Surrogate-model predictions

formula; case; theory; result
monoclinic HfO2; Sn on Hf's site next to interstitial Na; estimated HSE06; energy gain upon Sn_Hf(0) + Na_i(+1) → Sn_Hf–Na_i(+1) 0.19 eV
bixbyite Sc2O3; interstitial W atom in charge state +4; ML-estimated r2SCAN; migration barrier 2.3 eV